# ML estimates for materials that may not exist

With an ML model of a dielectric-dependent hybrid with spin–orbit coupling, we obtain for the β-Ga₁.₂₅Al₀.₇₅O₃/β-In₀.₅Al₀.₅GaO₃ heterojunction (substrate: β-Ga₂O₃(2̄01)) (remark: this method failed a lab check) an electron barrier from the first layer into the second of -0.49 eV.
With ML-r2SCAN, we obtain for InMgKP₂ (space group No. 10) (temperature: 300) a mean lattice thermal conductivity with one isotope of each element at 300 K by the Boltzmann equation in r2SCAN of 3.5 W/(m K).
With ML-r²SCAN+rVV10, we obtain for the (11-21) surface of In3CuSn6SbPtSe14 (space group P3m1) a surface energy of 0.43 J/m².
With ML-r²SCAN and r²SCAN+rVV10, we obtain for BeMn₃Mg₄Te₈ (space group No. 136) a static dielectric constant of 8.4.